Estimates for ideal, clean interfaces

- RuAl(110)/YB6(111) (calcium hexaboride structure) interface: surrogate r2SCAN+rVV10 (remark: this method has passed no lab check, and failed one on pairs that react) work of separation (WoS) 2.89 J/m^2
- P-6m2 TaN(11-20)/P42/nmc ZrO2(001): surrogate r2SCAN+rVV10 (remark: this method failed a lab check: work of separation) work of interfacial separation 2.16 J/m^2
- Pmmn RuB2(100)/R-3m Y2C(0001): surrogate r2SCAN+rVV10 work of interfacial separation 3.3 J/m^2
- Fm-3m Co(110)/P42/mnm MgF2(110): surrogate r2SCAN+rVV10 (remark: this method failed a lab check: work of separation) work of interfacial separation 0.65 J/m^2
- P4/mmm MnPd(001)/Pnma SrHfO3(010): surrogate r2SCAN+rVV10 (remark: this method failed a lab check: work of separation) work of interfacial separation 1.67 J/m^2
- Fm-3m NbN(100)/P-4m2 CdZnTe2(112) [zincblende (110)]: surrogate r2SCAN+rVV10 (remark: this method failed a lab check: work of separation) work of interfacial separation 0.79 J/m^2
- Re(0001) on Si-ended La2SiO5(010) (X1 oxyorthosilicate structure): surrogate r2SCAN+rVV10 (remark: this method failed a lab check: a work of adhesion's change between two substrates) work of separation (WoS) 1.08 J/m^2
- Al(111)/CaTiO3(100) (orthorhombic perovskite structure) interface: surrogate r2SCAN+rVV10 (remark: this method failed a lab check: a work of adhesion's change between two substrates) work of separation (WoS) 1.05 J/m^2
- P63/mmc Zr(10-10)/P6/mmm SrPd5(11-21): surrogate r2SCAN+rVV10 work of interfacial separation 4.03 J/m^2
- P63/mmc Ru(0001)/R3m GeTe(11-20): surrogate r2SCAN+rVV10 (remark: this method failed a lab check: work of separation) work of interfacial separation 2.66 J/m^2
- Zr(0001) on LaScO3(001) (orthorhombic perovskite structure): surrogate r2SCAN+rVV10 (remark: this method failed a lab check: a work of adhesion's change between two substrates) work of separation (WoS) 2.14 J/m^2
- I41/amd Mo2N(101)/Fm-3m LaP(100): surrogate r2SCAN+rVV10 (remark: this method failed a lab check: work of separation) work of interfacial separation 3.11 J/m^2